## B3Cl3Se2Te [Ama2, no. 40]
ML-r²SCAN+rVV10 results
phonon cut-off frequency ν_max: 946 cm^-1

## intermetallic Hf7Co3Cu11 [Pmma, no. 51]
ML-r2SCAN results
phonon cut-off frequency ν_max: 269 cm^-1

## Ge4S6Si [Pm, no. 6]
ML-r²SCAN+rVV10 results
phonon cut-off frequency ν_max: 535 cm^-1

## K3NaCr2O8 [P-3m1]
ML-r2SCAN results
phonon cut-off frequency ν_max: 1021 cm^-1

## Mg2Ag2Ge2SO10 [P21]
ML-r2SCAN results
phonon cut-off frequency ν_max: 1070 cm^-1

## P2S6Zr [Fdd2, no. 43]
ML-r2SCAN results
phonon cut-off frequency ν_max: 625 cm^-1

## Ba3CaMg4O8 (barium calcium magnesium oxide) [C2, no. 5]
ML-r2SCAN results
phonon cut-off frequency ν_max: 682 cm^-1

## AsClSr2 [P-1, no. 2]
ML-r²SCAN+rVV10 results
phonon cut-off frequency ν_max: 232 cm^-1